Estimated by a model fitted to DFT

Calculations on SrHg(111) (Pm-3m) on top of CuAl2(211) (I4/mcm) with estimated r2SCAN+rVV10 yield a W_sep of 1.67 J m⁻².
With estimated r2SCAN+rVV10, we obtain for NiB(010) (Cmcm) on top of NbC(100) (Fm-3m) a W_sep of 2.16 J m⁻².
Calculations on HfTe2(0001) (P-3m1) on top of Ir2P(110) (Fm-3m) with estimated r2SCAN+rVV10 yield a W_sep of 0.91 J m⁻².
Calculations on Pb(001) on top of zircon-type ZrSiO4(100) with estimated r2SCAN+rVV10 (remark: this method failed a lab check: a work of adhesion's change between two substrates) yield a W_sep of 0.45 J m⁻².
With estimated r2SCAN+rVV10, we obtain for P6/mmm ScB2(0001) on Im-3m Li(100) a W_sep of 4.16 J m⁻².
Calculations on Au(001) on top of Sr-terminated orthorhombic perovskite-type SrZrO3(010) with estimated r2SCAN+rVV10 (remark: this method failed a lab check: a work of adhesion's change between two substrates) yield a W_sep of 0.91 J m⁻².
With estimated r2SCAN+rVV10, we obtain for Pm-3m ZrRu(111) on P63/mcm Hf5Si3(0001) a W_sep of 5.41 J m⁻².
With estimated r2SCAN+rVV10, we obtain for CoGa(111) (Pm-3m) on top of NiAs(10-10) (P63/mmc) a W_sep of 2.91 J m⁻².
Calculations on LaZn(110) (Pm-3m) on top of SrSiO3(11-1) (C2/c) with estimated r2SCAN+rVV10 (remark: this method failed a lab check: work of separation) yield a W_sep of 1.07 J m⁻².
With estimated r2SCAN+rVV10, we obtain for TiW(111) (Fd-3m) [bcc (111)] on top of Fe2O3(0001) (R-3c) (remark: this method failed a lab check: work of separation) a W_sep of 4.2 J m⁻².
With estimated r2SCAN+rVV10, we obtain for Ca4Sb2O(001) (I4/mmm) on top of MgSe2(100) (Pa-3) a W_sep of 0.71 J m⁻².
Calculations on Ru(10-10) (P63/mmc) on top of Bi(01-12) (R-3m) with estimated r2SCAN+rVV10 yield a W_sep of 2.83 J m⁻².